Values estimated by a neural network for possibly hypothetical materials.

According to ML-r²SCAN+rVV10 with HSE06 band edges, P63/mmc Ta2GaC(0001) on Fm-3m K2O(110), fit 2 (remark: this method failed a lab check) has an electron Schottky barrier of 0.43 eV.